Surrogate-model predictions for known or invented materials (not simulated directly).

## CaAlCdB3O8 (Cc)
ML-r2SCAN meta-GGA results
shear modulus: 44.5 GPa

## yttrium bismuth phosphide Y5Bi4P (I4/m)
ML-r2SCAN+rVV10 results
shear modulus: 40.5 GPa

## intermetallic Cr4Zn2IrPt (Pmmn)
ML-DFT-LDA results
shear modulus: 98 GPa

## rubidium tin antimonide RbSn2Sb2 (P63/m)
ML-r2SCAN+rVV10 results
shear modulus: 9.3 GPa